| Formula | Symmetry | Case | Theory | Remark | Result |
|---|---|---|---|---|---|
| Li2In(CO3)(VO4) | P2_1/m, No. 11 | - | ML-DFT-r2SCAN | - | electron effective mass m* 8 m0 |
| Mg12Cd5InTe6Ge12 | Cm, No. 8 | - | ML-HSEsol | - | predicted energy gap 0.1 eV |
| Ti5Zn2N3 | R-3m, No. 166 | Zn–Ti antisite pair, charge: 0 | ML-DFT-r2SCAN | - | E_f (close antisite pair) 3.0 eV |
| ReI3 | C2/m, No. 12 | (11-1)-oriented surface | ML-DFT-r2SCAN | - | E_ads of HCOO (r2SCAN) -0.3 eV |
| Nd2O3(01-11)/RuSb2(010) interface | - | - | ML-r²SCAN+rVV10 with HSE06 band edges | 4f levels left out | VBO (Nd2O3 relative to RuSb2) -2.1 eV |
| BaSrTc2H18 | P-3, No. 147 | neutral missing hydrogen atom (v(H)), H-rich growth conditions | ML-DFT-r2SCAN | - | formation enthalpy 1.0 eV |
| Ca2HfO4 | I4/mmm, No. 139 | - | ML-r²SCAN0 | - | ion-clamped dielectric constant 3.4 |
| InGaP (In fraction 0.4375)/AlAsP (P fraction 0.375) heterostructure, strained to Zn0.6875Cd0.3125S (110) | - | - | ML-HSE06 with spin–orbit coupling | this method failed a lab check | VBO (In0.4375Ga0.5625P relative to AlAs0.625P0.375) 0.3 eV |
| Cd(SeCN)2 | P-1, No. 2 | - | ML-r²SCAN+rVV10 | without LO-TO splitting | highest optical phonon frequency at Γ 2283 cm⁻¹ |
| Mg3Ag2Bi2S7 | R3c | - | ML-rev-vdW-DF2 | - | ΔEf -0.8 eV atom⁻¹ |
| TiCu5Pt2O8 | Cmme, No. 67 | - | ML-r²SCAN+U | - | hole mass 2.3 m0 |
| GaAsP (P fraction 0.5625)/In0.125Al0.125Ga0.75P heterostructure, strained to GaP (001) | - | - | ML-HSE06 with spin–orbit coupling | this method failed a lab check | CBO (In0.125Al0.125Ga0.75P relative to GaAs0.4375P0.5625) -0.1 eV |
| Au(110)/1L BiOI contact | - | - | ML-r²SCAN+rVV10 | - | unrelaxed work of separation W_sep 0.5 J m-2 |
| RbMgScSe3 | P21/m | - | ML-r²SCAN+rVV10 | - | hole mass 1.0 m0 |
| Ir6Mn7 | Cmc21 | - | ML-DFT-r2SCAN | - | predicted energy gap 0.0 eV |
| two-layer CeTe2I2 | - | - | ML-r²SCAN+rVV10 | this method failed a lab check | separation energy per unit area 0.24 J m-2 |
| monolayer PbI2 on RhTe2 | - | - | ML-r²SCAN+rVV10 | - | unrelaxed work of separation W_sep 0.2 J m-2 |
| Ti3PtGa3 | C2/m | - | ML-DFT-r2SCAN | - | predicted energy gap 0.0 eV |
| Cd4BeS5 | I-4m2, No. 119 | sulfur-on-cadmium antisite defect (S(Cd)) | ML-r²SCAN with HSE06 band edges | further charges may be stable | (0/+) CTL above the VBM 0.7 eV |
| Nd6OsTe2 | P-62m, No. 189 | (10-10)-oriented surface | ML-r²SCAN+rVV10 | - | workfunction 2.9 eV |
| KZn2Po2 | P2_1/c, No. 14 | native polonium interstitial (Po(i)) | ML-DFT-HSE06 | further charges may be stable | (0/+) CTL above the VBM 0.2 eV |
| TaSi2(10-10) on top of SnS2(0001) | - | - | ML-r²SCAN+rVV10 | this method failed a lab check | work of separation per unit area 1.9 J m-2 |
| HgCd2Te2S | Imm2, No. 44 | temperature: 300 | ML-r²SCAN+rVV10 | - | isotope-pure κph at room temperature, averaged over directions (BTE, r2SCAN) 1.0 W/(m·K) |
| Mn3B6Pt4Rh2 | I-4m2, No. 119 | (100)-oriented surface | ML-DFT-r2SCAN | - | surface energy σ 1.7 J m-2 |